Approximate values: calculated results with some random noise added.

At the approximate HSE06 hybrid DFT level, the migration barrier (in all three dimensions) for interstitial vanadium diffusion in anatase TiO2 (charge state +5) is about 1.9 eV.
Checked the approximate r2SCAN meta-GGA migration barrier (within the (0 0 1) plane) for interstitial Cr (Cr_i) diffusion in hexagonal BN (charge state 0) (remark: At the highest saddle the closed shell isn't the lowest electronic state; If the spin changes on the way, to 4 unpaired electrons, the barrier in r2SCAN could be as low as 0.35 eV; If the spin changes on the way, to 4 unpaired electrons, the barrier in HSE06 could be as low as 0.19 eV; If the spin changes on the way, to 2 unpaired electrons, the barrier in r2SCAN in the smaller cell could be as low as 1.31 eV) and got 2.15 eV.
Our approximate r2SCAN meta-GGA estimate of the migration barrier (along [0 0 1]) for H migration by the interstitial mechanism in GeO2 (P42/mnm, rutile, charge +1) is 0.8 eV.
For the migration barrier (within the (0 0 1) plane) for interstitial H (H_i) diffusion in rhombohedral YOF (charge state +1), the approximate HSE06 hybrid DFT value is about 0.39 eV.
